Calculated results with some random noise added

compound & system & theory & remark & binding energy (positive if they attract) (H_i(+1) + N_i(-1) → H_i–N_i(0)) [eV] \\
\hline
m-HfO2 & nearest-neighbour configuration of N at an interstitial site and H at an interstitial site & approximate HSE06 & H_i–N_i can rearrange into a lower defect; N_i can rearrange into a lower defect & 1.25 \\